crystal & space group & theory & incompressibility [GPa] \\
\hline
monoclinic Be1 Na1 Sb3 Si1 Zn1 & C2/c & ML-r2SCAN meta-GGA & 39.7 \\
orthorhombic Ba3 In3 Pt2 & Cmcm & ML-r2SCAN meta-GGA & 39.1 \\
orthorhombic Cl2 Cs2 Mn1 O6 V2 & Cmm2 & ML-r2SCAN+U & 29.1 \\
CuCs32As7P24 & Cmm2 & ML-r2SCAN+rVV10 & 16.8 \\